Properties predicted by machine learning for materials that may not exist (not simulated directly):

NaAgCeBr6 in P-1, triclinic by ML-r²SCAN+rVV10 => distance to the next conduction band 0.03 eV
Na2Ba2UO2S4 in P-1 by ML-r2SCAN meta-GGA => cohesive energy 4.93 eV/atom
CuRh3 in Pmmm by ML-r2SCAN meta-GGA => interband ε2 (3 eV) 14.1
V5P4Ti in P4/mmm, tetragonal by ML-r2SCAN meta-GGA => width of hyperbolic range 0.000 eV
BiN2F3 in P21/m, monoclinic by ML-r²SCAN+rVV10 => electron mass (along c) 2.72 m_e
(21-30) BeS surface in P63mc, hexagonal, from the bulk band edges by ML-r²SCAN+rVV10 => electron affinity 2.74 eV
MnAl2ZnInWO10 in P42nm by ML-r²SCAN+U => estimated gap slope with log volume 1.31 eV
Fm-3m K2PdCl6(111) on Fm-3m ThO2(111) by ML-r²SCAN+rVV10 => shortest distance across 2.84 Å